About these data: all values are estimated by a machine-learned model of the named method and are neither calculated nor measured. Some random noise has been added.

ML-estimated r2SCAN | substitutional N on the Si site at the Si(110) face beneath a layer of V (bcc) (remark: an idealized interface) | interfacial segregation energy (energy at the preferred interface site, taking the semiconductor interior as zero) | -3.3 eV
When substitutional Be sitting between the amorphous HfSiO4 film and the Si(001) surface (remark: an idealized interface; a learned potential made the glass) is treated with ML-estimated r2SCAN, the segregation energy (negative when the best interface site is more stable than a site inside the semiconductor) is -0.9 eV.
For the solute segregation energy (energy with the dopant at its preferred interface site less that with it in the semiconductor) of Mg substituting for Si at the interface of Mo (bcc) on Si(110) (remark: an idealized interface), ML-estimated r2SCAN yields -2.8 eV.
For the interfacial segregation energy of the Cr_i defect in the interfacial region of LaGe/SiGe(001) (remark: an idealized interface), ML-estimated r2SCAN yields -2.1 eV.
For VGe2 (CrSi2 type) on Si(001) with interstitial Ag at the interface (remark: an idealized interface), the ML-estimated r2SCAN interfacial segregation energy is -2.1 eV.
Entry for LaSi2 on Ge(001) with the C interstitial at the interface (remark: an idealized interface): ML-estimated r2SCAN segregation energy per atom (most stable interface position minus a position inside the semiconductor) = -2.0 eV.
Note on a substitutional Be atom where Lu (hcp) meets Si(111) (remark: an idealized interface): segregation energy (best interface site versus semiconductor bulk, negative values favour pile-up) with ML-estimated r2SCAN is -1.7 eV.
For reference, the ML-estimated r2SCAN segregation energy (minimum dopant energy over interface sites minus its energy within the semiconductor) for substitutional Mg on the Si site at the plane of contact between TaN (rock salt) and Si(111) (remark: an idealized interface) is about -3.89 eV.
For the Cr interstitial sitting between the ScNi2Ga film and the Si(111) surface (remark: an idealized interface), ML-estimated r2SCAN gives the dopant segregation energy (positive if the dopant prefers the semiconductor interior to every interface site) as -2.38 eV.
With the ML-estimated r2SCAN functional, the segregation energy per atom (most stable interface position minus a position inside the semiconductor) for a single Pd interstitial at an interface site in the TaPd3/Ge(001) stack (remark: an idealized interface) works out to about -1.2 eV.
Our ML-estimated r2SCAN estimate of the energy of segregation (dopant at the optimal interface site minus dopant in the semiconductor) for an interface between Sb and Si(001) containing Ge occupying one Si site (remark: an idealized interface) is about -0.20 eV.
For interstitial Sc at the interface of Si(111) with an overlayer of Y2In (remark: an idealized interface), the segregation energy at the ML-estimated r2SCAN level of theory is -1.2 eV.
